Estimates, from a fitted model

Working with HgC5NH3Br0.6I1.4Cl2? Remember its ML-estimated volume per atom is 18.75 Å^3.

Working with Na₃InO₃? Remember its ML-estimated volume per atom is 14.55 Å^3.